Q: What does ML-r2SCAN and HSE06 give for Nb3AlNiSn3S6O6 (P-1)?
A: The static dielectric constant is 23.

Task: estimate the ML-DFT-r2SCAN result for PrBO3 (P-1).
Answer: static dielectric constant 13

Task: estimate the ML-DFT-r2SCAN result for Zr3AgRhN2O6 (R3).
Answer: static dielectric constant 28

Task: estimate the ML-DFT-HSE06 result for Ca2Gd2P4O15 (P1).
Answer: static dielectric constant 11

Task: estimate the ML-DFT-r2SCAN result for KCrO3Cl (P21/c).
Answer: static dielectric constant 5.3

Task: estimate the ML-r2SCAN0 result for RbSO2F (P21/m).
Answer: static dielectric constant 4.8

Q: What does ML-r2SCAN and HSE06 give for Ba2Cu5F14 (C2/c)?
A: The static dielectric constant is 8.

Task: estimate the ML-r2SCAN and r2SCAN+rVV10 result for Ca4Bi3SbSe10 (P21/c).
Answer: static dielectric constant 45

Q: What does ML-r2SCAN and r2SCAN+rVV10 give for Bi4OsBr4 (C2/c)?
A: The static dielectric constant is 16.

Q: What does ML-PBE0 give for Ca3Ho2O6 (I4/mmm)?
A: The static dielectric constant is 28.

Q: What does ML-r2SCAN and r2SCAN+rVV10 give for SrCaYBiO6 (P-1)?
A: The static dielectric constant is 20.

Q: What does ML-HSEsol give for ordered Zn0.75Cd0.25S (P-43m)?
A: The static dielectric constant is 8.

Task: estimate the ML-DFT-HSE06 result for Li2Cs3ReO6 (C2/m).
Answer: static dielectric constant 17

Q: What does ML-DFT-r2SCAN give for SnTh7O16 (C2/m)?
A: The static dielectric constant is 21.

Q: What does ML-r2SCAN and r2SCAN+rVV10 give for CdIn2SeS3 (Imm2)?
A: The static dielectric constant is 11.

Q: What does ML-DFT-r2SCAN give for Ti3Al6Zn3B2N14 (Pc)?
A: The static dielectric constant is 11.